Within ML-r²SCAN+rVV10, Fr$_{2}$(OH)Cl in #4 is found to have a mean electron mass of 0.4 m_e.

Within ML-DFT-r2SCAN, a neutral Ga vacancy in SrYGa2Sn2 in C2/m (Ga-rich) is found to have a defect formation energy of 0.7 eV.

Within an ML model of a learned potential, a-SiYLaON (17.4 at.% Si, 11.2 at.% Y, 10.1 at.% La, 50.2 at.% O and 11 at.% N) is found to have a density of 4.6 g/cm³.

SrNi$_{3}$Ag$_{3}$As$_{3}$Pb$_{2}$ in #129 was studied in ML-r²SCAN+rVV10, where its bulk modulus equals 82 GPa.

Within ML-r²SCAN+rVV10, a Ba$_{3}$La$_{3}$GaGeAs$_{6}$Se$_{19}$(01-1) slab in #2 is found to have a surface energy of 0.4 J/m2.

Within ML-DFT-r2SCAN, KPuSe2 in R-3m is found to have a hole mass of 1.3 m_e.

Al migration by the vacancy mechanism in Co5AlSi2 in Pbam (path: the easiest) was studied in ML-r²SCAN on a learned potential's paths, where its migration barrier equals 1.2 eV.

Within ML-r²SCAN+U, Sc$_{3}$CoMo$_{2}$O$_{12}$ in #71 is found to have an estimated band gap of 1.2 eV.

CsCoPdF$_{6}$ in #2 (at T = 300 K) was studied in ML-r²SCAN+U, where its isotopically pure lattice thermal conductivity equals 1.0 W/(m K).

The (111) surface of AgCuIn2S4 in Pc was studied in ML-r²SCAN+rVV10, where its ionization energy equals 5.4 eV.

Hf$_{5}$Si$_{3}$ on top of InAlP$_{2}$ (001) was studied in ML-r²SCAN with HSE06 band edges (remark: this method failed a lab check), where its electron barrier equals 1.0 eV.

A dilute Ru solute in In in I4/mmm was studied in ML-DFT-r2SCAN, where its heat of solution from its element equals 1.3 eV.

Pm-3m TmIn3(111) on I-42d AgInS2(101) was studied in ML-r²SCAN+rVV10 with HSE06 band edges (remark: this method failed a lab check; 4f levels left out), where its electron barrier equals 0.0 eV.

the GaSb/Al$_{0.625}$Ga$_{0.375}$As$_{0.5625}$Sb$_{0.4375}$ heterojunction, strained to InP (001) was studied in ML-HSE06 with spin–orbit coupling (remark: this method failed a lab check), where its electron barrier from the first layer into the second equals 0.1 eV.

The (221) surface of LiRh2Sb in Fm-3m was studied in ML-DFT-r2SCAN, where its work function equals 3.9 eV.

Within ML-DFT-r2SCAN, Ba$_{2}$GdAlSe$_{5}$ in #36 is found to have a shear modulus of 21 GPa.

Within ML-r²SCAN+rVV10, amorphous silicon tin indium oxide (Sn/(Si+Sn+In) = 0.33, In/(Si+Sn+In) = 0.19) (remark: a learned potential made the glass) is found to have a formation energy of -2.3 eV/atom.

Within ML-DFT-r2SCAN, RhSn$_{2}$ on top of diamond (100) is found to have an interface energy of 4.5 J/m².

Within ML-r²SCAN+rVV10, amorphous zinc tin aluminum oxide (Sn/(Zn+Sn+Al) = 0.29, Al/(Zn+Sn+Al) = 0.26) (remark: a learned potential made the glass) is found to have a formation energy of -2.1 eV/atom.

Li(110) on YAlO3(001) (orthorhombic perovskite structure) was studied in ML-r²SCAN+rVV10 with HSE06 band edges, where its electron barrier equals 2.4 eV.

Within ML-r²SCAN+rVV10, a SnTa$_{2}$O$_{3}$Cl$_{8}$(010) slab in #2 is found to have a surface energy of 0.1 J/m2.

TmLuO3 in C2 was studied in ML-DD-r²SCANH (remark: 4f levels left out), where its estimated band gap equals 6.7 eV.

Within ML-DFT-r2SCAN, a neutral Fe vacancy in Fe in Pm-3n (Fe-rich) is found to have a defect formation energy of 1.9 eV.

Within ML-r²SCAN+rVV10, cubic Cu$_{3}$NbSe$_{4}$ (100)/orthorhombic BaGeO$_{3}$ (001) (remark: this method failed a lab check) is found to have a work of separation of 0.7 J/m².

Within ML-DFT-r2SCAN, Ca$_{11}$VGaAs$_{5}$N$_{5}$ in #8 is found to have a hole mass of 1.0 m_e.

A pair of Cu_Sn and Sn_Cu antisite defects in Cd$_{3}$Cu$_{21}$Sn$_{4}$ in #225 (charge: 0) was studied in ML-DFT-r2SCAN, where its energy to exchange two nearby atoms equals 0.8 eV.

Within ML-DFT-r2SCAN, Au$_{3}$Pd on an a-ZrO$_{2}$ substrate (remark: a learned potential made the glass; this method failed a lab check) is found to have an effective work function of 4.9 eV.

Within ML-DFT-r2SCAN, a neutral nitrogen vacancy defect in CrTi$_{3}$N$_{6}$ in #36 (N-rich regime) is found to have a defect formation energy of 0.5 eV.

ZrCu in Pm-3m was studied in ML-DFT-r2SCAN, where its plasma energy in r2SCAN equals 4.5 eV.

Within ML-r²SCAN and r²SCAN+rVV10, K$_{2}$NaAlTe$_{2}$Se$_{3}$ in #140 is found to have an electronic permittivity of 6.6.

Within ML-DD-RSH-CAM, an iron substitutional on cadmium in MgCdTe$_{2}$ in #122 (remark: further charges may be stable) is found to have a transition level above valence band (+1/0) of 0.6 eV.

Within ML-r²SCAN+rVV10, amorphous boron strontium silicon oxide (Sr/(B+Sr+Si) = 0.37, Si/(B+Sr+Si) = 0.2) (remark: a learned potential made the glass) is found to have a formation energy of -3.0 eV/atom.